Estimates from a network trained on simulations for materials that may not exist:

TlHgBrF2 in P21/m by ML-r2SCAN+rVV10 shifted to the HSE06 gap -> predicted onset above band gap 0.27 eV
tetragonal Sc$_{5}$NiAs$_{7}$Ru$_{7}$ in I4/mmm by ML-r2SCAN -> reflectance (450 nm) 46 %